Calculated results with some random noise added

baddeleyite-type HfO₂, complex of oxygen-site carbon and hafnium-site barium / approximate DFT-HSE06 (remark: the host may rearrange around Ba_Hf–C_O(+4); Ba_Hf–C_O(+4) may not be converged; the host may rearrange around C_O(+6); C_O(+6) may not be converged) / pair binding energy for (Ba_Hf-C_O)⁴⁺ from Ba_Hf²⁻ + C_O⁶⁺ (positive = bound): 4.15 eV